W2C(010) on top of PbSe(100) / ML-r²SCAN+rVV10 with HSE06 band edges (remark: this method failed a lab check) / E_c − E_F at the interface -0.16 eV
Im-3m Mo(110) on P21/c Ag2SiS3(001) / ML-r²SCAN+rVV10 with HSE06 band edges (remark: this method failed a lab check) / E_c − E_F at the interface 0.94 eV
P42/n Zr3Si(110) on F-43m AlSb(110) / ML-r²SCAN+rVV10 with HSE06 band edges (remark: this method failed a lab check) / E_c − E_F at the interface 0.88 eV
TaN(10-10) (P-6m2) on top of P(010) / ML-r²SCAN+rVV10 with HSE06 band edges (remark: this method failed a lab check) / E_c − E_F at the interface 0.51 eV
Cu(100) on top of HgI2(001) / ML-r²SCAN+rVV10 with HSE06 band edges (remark: this method failed a lab check) / E_c − E_F at the interface 0.08 eV
I41md NbAs(001) on Pmc21 AlGaN2(110) [wurtzite (10-10)] / ML-r²SCAN+rVV10 with HSE06 band edges (remark: this method failed a lab check) / E_c − E_F at the interface 1.83 eV
Fm-3m Co(100) on R-3m Bi2Se3(0001) / ML-r²SCAN+rVV10 with HSE06 band edges (remark: this method failed a lab check) / E_c − E_F at the interface -0.70 eV
PtGe(101) on top of MgF2(110) / ML-r²SCAN+rVV10 with HSE06 band edges (remark: this method failed a lab check) / E_c − E_F at the interface 3.15 eV
In(101) on top of SiGe(110) / ML-r²SCAN+rVV10 with HSE06 band edges (remark: this method failed a lab check) / E_c − E_F at the interface 0.85 eV
TbTe(100) on top of Nb2O5(100) / ML-r²SCAN+rVV10 with HSE06 band edges (remark: this method failed a lab check; 4f levels left out) / E_c − E_F at the interface 0.21 eV
Ni(111) on top of InN(11-20) / ML-r²SCAN+rVV10 with HSE06 band edges (remark: this method failed a lab check) / E_c − E_F at the interface -0.66 eV
Cu(110) on top of Bi2O2Te(103) / ML-r²SCAN+rVV10 with HSE06 band edges (remark: this method failed a lab check) / E_c − E_F at the interface -0.43 eV
Hf(0001) on top of MoO3(100) / ML-r²SCAN+rVV10 with HSE06 band edges (remark: this method failed a lab check) / E_c − E_F at the interface 0.15 eV
Mo2GaC(0001) on top of MgPSe3(0001) / ML-r²SCAN+rVV10 with HSE06 band edges (remark: this method failed a lab check) / E_c − E_F at the interface 1.71 eV
Mn5Ge3(0001) on top of GaS(0001) / ML-r²SCAN+rVV10 with HSE06 band edges (remark: this method failed a lab check) / E_c − E_F at the interface 0.51 eV
P63/mmc Zr(0001) on P-3m1 Cs2PtC2(11-20) / ML-r²SCAN+rVV10 with HSE06 band edges (remark: this method failed a lab check) / E_c − E_F at the interface 0.53 eV
Pm-3m TiRe(100) on R-3m RbYS2(10-14) / ML-r²SCAN+rVV10 with HSE06 band edges (remark: this method failed a lab check) / E_c − E_F at the interface 0.57 eV
ZrSi(111) on top of As2O5(100), fit 2 / ML-r²SCAN+rVV10 with HSE06 band edges (remark: this method failed a lab check) / E_c − E_F at the interface -0.11 eV
YAg(110) on top of AgSbF6(110) / ML-r²SCAN+rVV10 with HSE06 band edges (remark: this method failed a lab check) / E_c − E_F at the interface 0.13 eV
NiAs(10-10) on top of cubic C(111) / ML-r²SCAN+rVV10 with HSE06 band edges (remark: this method failed a lab check) / E_c − E_F at the interface 4.20 eV
Hf3Si2(100) on top of Mg3P2O8(011) / ML-r²SCAN+rVV10 with HSE06 band edges (remark: this method failed a lab check) / E_c − E_F at the interface 1.92 eV
TaNi2(001) on top of monoclinic Al2O3(100), fit 2 / ML-r²SCAN+rVV10 with HSE06 band edges (remark: this method failed a lab check) / E_c − E_F at the interface 2.34 eV
FeNi(001) on top of ZnSnSb2(110) / ML-r²SCAN+rVV10 with HSE06 band edges (remark: this method failed a lab check) / E_c − E_F at the interface 0.21 eV
Nb3Pt(111) on top of SrZrN2(10-14) / ML-r²SCAN+rVV10 with HSE06 band edges (remark: this method failed a lab check) / E_c − E_F at the interface -0.26 eV